Surrogate-model predictions

| Compound | Space group | System | Functional | Remark | Result |
|---|---|---|---|---|---|
| baddeleyite-type HfO2 | - | Be_Hf-Te_O | surrogate HSE06 | shallow levels aren't counted | (6+/4+) transition level above the valence band 0.59 eV |
| CuAu-I ordered InGaAs2 | P-4m2 | Cd on Ga's site next to interstitial F, an ordered alloy | ML-HSE06 | shallow levels aren't counted | (0/2−) transition level above the valence band 0.41 eV |